ML estimates for materials that may not exist (not calculations).

Calculations on Cu6AgSn (P-6m2) with ML-r²SCAN yield a plasma frequency ωp of 6.66 eV. Calculations on MnRhAu2 (P4/mmm) with ML-r²SCAN yield a plasma frequency ωp of 4.73 eV.